Output of a DFT surrogate (not first-principles results):

Q: What does ML-r²SCAN give for the Ag-Ti-Zn compound AgTiZn$_{11}$ (space group C2/m)?
A: The ρ$_{0λ}$ product is 19.1 ×10⁻¹⁶ Ω m².

Task: estimate the ML-r²SCAN result for the Ca-Ir-Ga-Cr compound Ca$_{2}$Ir$_{2}$Ga$_{3}$Cr (space group Cm).
Answer: ρ$_{0λ}$ product 20.7 ×10⁻¹⁶ Ω m²